Approximate values from a learned model for materials that may not exist.

| formula | symmetry | system | theory | remark | result |
|---|---|---|---|---|---|
| Al4S3 | Cmmm | - | ML-DFT-r2SCAN | - | bulk resistivity at room temperature 31.3 μΩ cm |
| LaYGe2O7 | Pna21 | - | ML-GW (G₀W₀@r2SCAN) | - | estimated VBM–CBM gap 6.48 eV |
| 69.3SiO2-16.3Na2O-14.4Y2O3 glass (mol%) | - | - | ML-DFT-r2SCAN | a learned potential made the glass | zero-frequency dielectric constant 7.8 |
| K6La2MoN6O21 | P21/c | - | ML-DFT-r2SCAN | - | ε(0) 8.5 |
| GaZr2SbO8 | Immm | C_Sb | ML-r2SCAN with HSE06 band edges | further charges may be stable | ε(0/−) − E_v 1.24 eV |
| (110) Ac3GeSe2 surface | Immm | - | ML-DFT-r2SCAN | - | WF 2.35 eV |
| bilayer of Zr2S5 | - | - | ML-r2SCAN+rVV10 | this method failed a lab check | work of separation W_sep 0.319 J m-2 |
| RbUTaO6 | Imma | - | ML-r2SCAN and r2SCAN+rVV10 | - | ε(0) 24.8 |
| (211) Tl2Cd2ZnS4 surface | Ibam | - | ML-r2SCAN+rVV10 | - | surface formation energy 0.43 J m-2 |
| Tl2CuTeSeO6 | Pm | - | ML-DFT-r2SCAN | - | m_e* 2.05 m_0 |
| P4/mmm BaNb7O9(001) on I4/mmm Na2HgO2(001) | - | - | ML-r2SCAN+rVV10 with HSE06 band edges | this method failed a lab check | electron barrier height 0.50 eV |
| Ti3C2Cl2/ML GaSe contact | - | - | ML-r2SCAN+rVV10 | - | unrelaxed W_sep 0.23 J m-2 |